Surrogate-model predictions

PrCd(110)/Ti2GaN(10-10) stack
functional: surrogate r2SCAN+rVV10
work of separation per unit area: 1.7 J m-2

Fm-3m Al(110) on Fd-3m NdMg2(110)
functional: surrogate r2SCAN+rVV10
work of separation per unit area: 2.1 J m-2

K2PdCl6(100)/RuSi(100) stack
functional: surrogate r2SCAN+rVV10
work of separation per unit area: 1 J m-2

TaN(10-10) (P-62m)/CaO(100) stack
functional: surrogate r2SCAN+rVV10
remark: this method failed a lab check: work of separation
work of separation per unit area: 1.7 J m-2

Ag2F(10-10)/CoGe(001) stack
functional: surrogate r2SCAN+rVV10
work of separation per unit area: 2.2 J m-2

Pm-3n V3Sb(111) on Pnma CaH2(001)
functional: surrogate r2SCAN+rVV10
remark: this method failed a lab check: work of separation
work of separation per unit area: 2 J m-2

Pm-3n Mo3Ga(100) on R-3 Mo3Te4(10-11)
functional: surrogate r2SCAN+rVV10
work of separation per unit area: 2.4 J m-2

InTe(111)/MoN(11-20) stack
functional: surrogate r2SCAN+rVV10
work of separation per unit area: 1.7 J m-2